Learned estimates of DFT results for materials that may not exist:

When tetragonal ordered InAgTe₁.₅Se₀.₅ (space group No. 122) (carriers: electrons) is calculated with ML-HSE06 with spin-orbit coupling where it matters, over all directions, the electron effective mass is 0.081 m₀. When monoclinic ordered BaAl₀.₅In₀.₅GaSe₄ (space group No. 15) is calculated with ML-r²SCAN+rVV10, the electron effective mass is 0.42 m₀. When orthorhombic AgCrSnS₃ (space group No. 63) is calculated with ML-r²SCAN+rVV10, the electron effective mass is 1.40 m₀. When monoclinic Sr₃O₂(OH)₂ (space group No. 5) is calculated with ML-DFT (r2SCAN), the electron effective mass is 0.51 m₀. We ran ML-r²SCAN+rVV10 on LiBaInTe2 (space group R3m) and found that its electron effective mass is 0.49 m₀. When orthorhombic LiBa₄B₃N₆ (space group No. 36) is calculated with ML-DFT (r2SCAN), the electron effective mass is 0.90 m₀. We ran ML-r²SCAN+rVV10 on MgCdI4 (space group Cm) and found that its electron effective mass is 0.52 m₀. We ran ML-r²SCAN+rVV10 on InBrCl2 (space group C2/c) and found that its electron effective mass is 0.50 m₀. We ran ML-r²SCAN+U on triclinic W₄TaO₁₂ (space group No. 1) and found that its electron effective mass is 1.16 m₀. When CaPbV2O8 (space group C2/m) is calculated with ML-r²SCAN+U, the electron effective mass is 1.59 m₀. When CaCu2F6 (space group C2/m) is calculated with ML-DFT (r2SCAN), the electron effective mass is 26.3 m₀. We ran ML-r²SCAN+U on SrMnSi4O10 (space group I212121) and found that its electron effective mass is 0.51 m₀. When monoclinic CuScTi₁₂O₂₆ (space group No. 12) is calculated with ML-r²SCAN+U, the electron effective mass is 5.3 m₀. We ran ML-DFT (r2SCAN) on monoclinic Sr₂PdTiO₆ (space group No. 14) and found that its electron effective mass is 0.49 m₀. We ran ML-DFT (r2SCAN) on trigonal Rb₃ScC₁₂O₁₂F₁₈ (space group No. 147) and found that its electron effective mass is 17.4 m₀. We ran ML-r²SCAN+rVV10 on monoclinic C₁₂H₁₃NSeS (space group No. 4) and found that its electron effective mass is 4.6 m₀. We ran ML-r²SCAN+rVV10 on monoclinic C₁₂H₁₂F₄ (space group No. 12) and found that its electron effective mass is 2.62 m₀. We ran ML-r²SCAN, without spin-orbit coupling, over all directions on trigonal Na₂CdSiS₄ (space group No. 149) and found that its electron effective mass is 0.34 m₀. We ran ML-DFT (r2SCAN) on trigonal Cd₂Te₃I₄ (space group No. 164) and found that its electron effective mass is 0.41 m₀. We ran ML-DFT (r2SCAN) on SnAs2S6 (space group R3) and found that its electron effective mass is 0.41 m₀. We ran ML-DFT (r2SCAN) on rhombohedral Y₂MgRhO₆ (space group No. 146) and found that its electron effective mass is 9.1 m₀. When orthorhombic Mn₄Co₄Si₃PO₁₆ (space group No. 62) is calculated with ML-r²SCAN+U, the electron effective mass is 4.3 m₀. We ran ML-r²SCAN+rVV10 on tetragonal CsTlGeAt₂Cl₂ (space group No. 107) and found that its electron effective mass is 0.250 m₀. We ran ML-DFT (r2SCAN) on hexagonal Ba₄Sb₂O₉ (space group No. 176) and found that its electron effective mass is 0.46 m₀. When rhombohedral Tl₆PoO₆ (space group No. 148) is calculated with ML-DFT (r2SCAN), the electron effective mass is 0.67 m₀. We ran ML-r²SCAN+rVV10 on Cs2CaSnBr6 (space group P21/c) and found that its electron effective mass is 0.77 m₀. We ran ML-r²SCAN+U on triclinic Ca₂Mn(BO₃)₂ (space group No. 2) and found that its electron effective mass is 0.60 m₀. When triclinic BaAu₂F₁₂ (space group No. 1) is calculated with ML-r²SCAN+rVV10, the electron effective mass is 5.6 m₀. When trigonal SbMgTe (space group No. 162) (carriers: electrons) is calculated with ML-HSE06 with spin-orbit coupling where it matters, over all directions, the electron effective mass is 0.227 m₀. We ran ML-DFT (r2SCAN) on monoclinic K₃Ca₂NpO₆ (space group No. 12) and found that its electron effective mass is 16.7 m₀. We ran ML-DFT (r2SCAN) on KYb(NH2)4 (space group C2/c) and found that its electron effective mass is 33 m₀. When Sr2PoF2 (space group I4/mmm) is calculated with ML-r²SCAN+rVV10, the electron effective mass is 0.83 m₀.